Estimates, from a fitted model

For each compound: ML-estimated band gap [eV]; ML-estimated bulk modulus [GPa]
Hg6Cr2S10 is 1.61, 42.5
Cd0.04Hg0.96Cl2 is 4.30, 16.2
ordered AgIn0.5Ga0.5O2 is 2.25, 149
Na0.98Li0.02I is 5.77, 16.4
Rb8Ti3Ag12Se16 is 1.34, 27.2
OsO1.96S0.04 is 0.80, 284
H9Rb2Re is 5.51, 14.6
Sr1.95Ca0.05NiWO6 is 3.17, 153